Machine-learning estimates for possibly hypothetical materials

ZrS3 monolayer/ZrTe2 by ML-r2SCAN+rVV10 => work of adhesion W_adh for rigid separation 0.27 J/m2